Estimates for ideal, clean interfaces

We ran estimated r2SCAN+rVV10 on the Si(111)/MgSe(100) interface and found that its work of separation is 1.11 J/m².
When the Hf3Si2(111)/α-W(111) interface is calculated with estimated r2SCAN+rVV10, the work of separation is 4.8 J/m².
We ran estimated r2SCAN+rVV10 on the Ag(100)/Cu2O(110) interface (remark: this method failed a lab check: work of separation) and found that its work of separation is 1.8 J/m².
We ran estimated r2SCAN+rVV10 on the LaTaO4(001)/NiF2(100) interface and found that its work of separation is 1.26 J/m².
When polar orthorhombic hafnia-structured ZrO2(110) covered by Sc(0001) is calculated with estimated r2SCAN+rVV10 (remark: this method failed a lab check: a work of adhesion's change between two substrates), the work of separation is 2.38 J/m².
When the Ni3P(110)/YNi2(110) interface is calculated with estimated r2SCAN+rVV10, the work of separation is 3.5 J/m².
We ran estimated r2SCAN+rVV10 on the Pt(111)/KLaTe2(10-14) interface (remark: this method failed a lab check: work of separation) and found that its work of separation is 1.63 J/m².
When the Os(0001)/PbF2(111) interface is calculated with estimated r2SCAN+rVV10 (remark: this method failed a lab check: work of separation), the work of separation is 0.93 J/m².
We ran estimated r2SCAN+rVV10 on I4/mcm Hf2Ge(112) on F-43m CuCl(110) (remark: this method failed a lab check: work of separation) and found that its work of separation is 2.43 J/m².
When the Re(0001)/A15 W(100) interface is calculated with estimated r2SCAN+rVV10, the work of separation is 6 J/m².
When the Nb5Te4(100)/LiPb(01-12) interface is calculated with estimated r2SCAN+rVV10, the work of separation is 0.36 J/m².
We ran estimated r2SCAN+rVV10 on the tetragonal YSi2(103)/Pt(110) interface and found that its work of separation is 4.53 J/m².